Rough figures, taken from calculations and perturbed at random

| formula | space group | system | theory | remark | result |
|---|---|---|---|---|---|
| HfZrO4 | Pc | La on Zr's site next to Y on Zr's site, an ordered alloy | approximate HSE06 | the host may rearrange around La_Zr–Y_Zr(+2); the host may rearrange around La_Zr–Y_Zr(+1) | transition level above valence band (+2/+1) 0.41 eV |
| silicon | - | Ge on Si's site next to interstitial Co | approximate HSE06 | - | binding energy (positive if they attract) (Fermi level at the conduction band's bottom) 0 eV |
| monoclinic ZrO2 | - | Al-on-Zr substitution in the first coordination shell of N at a site normally held by O | approximate HSE06 | Al_Zr–N_O(+4) has rearranged away from the named sites | transition level above valence band (+4/+3) 0.94 eV |
| wurtzite GaN | P63mc | C in place of one Ga atom beside a C atom occupying a Ga site | approximate HSE06 | - | transition level above valence band (0/-1) 3.19 eV |
| monoclinic HfO2 | - | N in place of one O atom beside an Al_Hf substitution | approximate HSE06 | - | (+3/+2) level measured from the valence band maximum 0.65 eV |
| rhombohedral LaAlO3 | R-3c | La vacancy | approximate HSE06 | - | transition level above valence band (-2/-3) 0.37 eV |
| β-Ga2O3 | C2/m | 1NN complex of N on the O sublattice with substitutional Si on the Ga site | approximate HSE06 | - | transition level above valence band (+1/0) 1.92 eV |
| 4H-SiC | P63mc | O-on-C substitution next to substitutional Mg on the Si site | approximate HSE06 | - | charge-conserving binding energy for Mg_Si(-1) + O_C(+2) → Mg_Si–O_C(+1) 2.95 eV |
| 2H-AlN | - | S replacing a N atom paired with an extra, interstitial N atom | approximate HSE06 | the host may rearrange around S_N–N_i(+2) | association energy for S_N(+1) + N_i(+1) → S_N–N_i(+2) -1.43 eV |
| bulk 2H-MoS2 | - | nearest-neighbor pair of a vacant Mo site and Ta replacing a Mo atom | approximate HSE06 | - | binding energy evaluated at mid-gap -0.7 eV |
| MgO | Fm-3m | complex of Al occupying one Mg site and Na substituting for Mg at nearest-neighbour separation | approximate HSE06 | - | binding energy with the Fermi level at the conduction band's bottom 0.33 eV |
| GaAs | F-43m | substitutional Se on the As sublattice diffusing with a As vacancy in the +2 charge state, zinc-blende | approximate r2SCAN | The guest and the vacancy have formal charges of one sign, so they may repel, and be kept together only by the definition | rate-limiting migration barrier (in all three dimensions) 2.26 eV |